# ML estimates (not simulated directly)

La₂FeGe₂ (C2/m, #12), iron–germanium anti-site defect pair, charge: 0; ML-DFT-r2SCAN; defect formation energy E_form of a closely spaced antisite pair 1.6 eV
Sr3MnO5 (I4/mcm), Sr and Mn on each other's sites, charge: 0; ML-r2SCAN+U; defect formation energy E_form of a closely spaced antisite pair 4.9 eV
lanthanum copper oxide (I4/mmm, #139), copper–lanthanum anti-site defect pair, charge: 0; ML-DFT-r2SCAN; defect formation energy E_form of a closely spaced antisite pair 3.3 eV
BaBAg2 (Cmcm), B and Ag on each other's sites, charge: 0; ML-DFT-r2SCAN; defect formation energy E_form of a closely spaced antisite pair 2.3 eV
C₈H₁₈Cl₃O₅Pr (P-1, #2), praseodymium–hydrogen anti-site defect pair, charge: 0; ML-DFT-r2SCAN; defect formation energy E_form of a closely spaced antisite pair 4.5 eV
RbInTe (Pnma, #62), indium–tellurium anti-site defect pair, charge: 0; ML-r2SCAN+rVV10; defect formation energy E_form of a closely spaced antisite pair 1.7 eV
Sc₈PtNi₂ (C2/m, #12), nickel–platinum anti-site defect pair, charge: 0; ML-DFT-r2SCAN; defect formation energy E_form of a closely spaced antisite pair 0.1 eV
Ce₂Co₃Ru (R-3m, #166), cobalt–ruthenium anti-site defect pair, charge: 0; ML-DFT-r2SCAN; defect formation energy E_form of a closely spaced antisite pair 0.0 eV
Zn2InGa3Sn2Ru4 (Fm-3m), Ru and Ga on each other's sites, charge: 0; ML-DFT-r2SCAN; defect formation energy E_form of a closely spaced antisite pair 1.7 eV
Zr₃Fe₂₁Ge₃B₂ (P4/nmm, #129), germanium–zirconium anti-site defect pair, charge: 0; ML-DFT-r2SCAN; defect formation energy E_form of a closely spaced antisite pair 1.2 eV
Cu₂ZnS₃ (Cc, #9), zinc–sulfur anti-site defect pair, charge: 0; ML-r2SCAN+rVV10; defect formation energy E_form of a closely spaced antisite pair 2.9 eV
Ca₂Rh₅GaB₂ (P4/mbm, #127), gallium–calcium anti-site defect pair, charge: 0; ML-DFT-r2SCAN; defect formation energy E_form of a closely spaced antisite pair 2.0 eV
NiTa₃S₆ (Cm, #8), tantalum–nickel anti-site defect pair, charge: 0; ML-DFT-r2SCAN; defect formation energy E_form of a closely spaced antisite pair 2.1 eV
RhGa₃ (P4₂/mnm, #136), gallium–rhodium anti-site defect pair, charge: 0; ML-DFT-r2SCAN; defect formation energy E_form of a closely spaced antisite pair 1.7 eV
Al₃Co₅B₂As₄Pt₃ (Pm, #6), aluminum–platinum anti-site defect pair, charge: 0; ML-DFT-r2SCAN; defect formation energy E_form of a closely spaced antisite pair 1.4 eV
Si₃B₃O₉N (P-6c2, #188), boron–silicon anti-site defect pair, charge: 0; ML-DFT-r2SCAN; defect formation energy E_form of a closely spaced antisite pair 1.6 eV